According to ML-r2SCAN and r2SCAN+rVV10, PtTiO3 [R-3] has a total (electronic + ionic) dielectric constant of 28.4.